A fitted model's guesses for possibly hypothetical materials (not first-principles results)

cubic InSb (100)/tetragonal SnO2 (110), fit 2; ML-r2SCAN+rVV10 (remark: this method failed a lab check); work of separation: 1.16 J/m²
bilayer Nb2CS2; ML-r2SCAN+rVV10 (remark: this method failed a lab check); work of separation: 0.384 J/m²